A fitted model's guesses for materials that may not exist (not calculations):

When amorphous Ti39Si33Y28 oxide is calculated with ML-r2SCAN with HSE06's shift (remark: a learned potential made the glass; this method failed a lab check), the estimated Tauc optical gap is 4.44 eV.
We ran ML-r2SCAN with HSE06's shift on melt-quenched amorphous LaSiOxNy (La:Si = 88:12, O:N = 76:24) (remark: a learned potential made the glass; this method failed a lab check) and found that its estimated Tauc optical gap is 3.24 eV.
When melt-quenched amorphous P2Se65Si33 is calculated with ML-r2SCAN with HSE06's shift (remark: a learned potential made the glass; this method failed a lab check), the estimated Tauc optical gap is 2.40 eV.
When melt-quenched amorphous Y0.73In0.27O1.5 is calculated with ML-r2SCAN with HSE06's shift (remark: a learned potential made the glass; this method failed a lab check), the estimated Tauc optical gap is 3.97 eV.
We ran ML-r2SCAN with HSE06's shift on amorphous Si55B29Mo16 oxynitride with 16% N (remark: a learned potential made the glass; this method failed a lab check) and found that its estimated Tauc optical gap is 4.17 eV.
When melt-quenched amorphous As35Ga19Se29Te17 is calculated with ML-r2SCAN with HSE06's shift (remark: a learned potential made the glass; this method failed a lab check), the estimated Tauc optical gap is 1.02 eV.
When melt-quenched amorphous LuCaOxNy (Lu:Ca = 60:40, O:N = 62:38) is calculated with ML-r2SCAN with HSE06's shift (remark: a learned potential made the glass; this method failed a lab check), the estimated Tauc optical gap is 2.97 eV.
When melt-quenched amorphous AlScOxNy (Al:Sc = 78:22, O:N = 92:8) is calculated with ML-r2SCAN with HSE06's shift (remark: a learned potential made the glass; this method failed a lab check), the estimated Tauc optical gap is 5.26 eV.
When melt-quenched amorphous Hf0.67Ta0.23Si0.1O2.115 is calculated with ML-r2SCAN with HSE06's shift (remark: a learned potential made the glass; this method failed a lab check), the estimated Tauc optical gap is 5.04 eV.
When melt-quenched amorphous SiBOxNy (Si:B = 92:8, O:N = 29:71) is calculated with ML-r2SCAN with HSE06's shift (remark: a learned potential made the glass; this method failed a lab check), the estimated Tauc optical gap is 4.73 eV.
We ran ML-r2SCAN with HSE06's shift on melt-quenched amorphous Sn0.67Si0.24In0.09O1.955 (remark: a learned potential made the glass; this method failed a lab check) and found that its estimated Tauc optical gap is 2.76 eV.
We ran ML-r2SCAN with HSE06's shift on amorphous Ti46Al29Ga25 oxide (remark: a learned potential made the glass; this method failed a lab check) and found that its estimated Tauc optical gap is 4.24 eV.
When melt-quenched amorphous Si0.43Hf0.36Ba0.21O1.79 is calculated with ML-r2SCAN with HSE06's shift (remark: a learned potential made the glass; this method failed a lab check), the estimated Tauc optical gap is 6.02 eV.
When melt-quenched amorphous Hf0.73Ta0.17Zr0.1O2.085 is calculated with ML-r2SCAN with HSE06's shift (remark: a learned potential made the glass; this method failed a lab check), the estimated Tauc optical gap is 5.01 eV.
We ran ML-r2SCAN with HSE06's shift on melt-quenched amorphous Nb15Se52Si16Te17 (remark: a learned potential made the glass; this method failed a lab check) and found that its estimated Tauc optical gap is 1.33 eV.
When melt-quenched amorphous SiTaScOxNy (Si:Ta:Sc = 49:43:8, O:N = 49:51) is calculated with ML-r2SCAN with HSE06's shift (remark: a learned potential made the glass; this method failed a lab check), the estimated Tauc optical gap is 3.50 eV.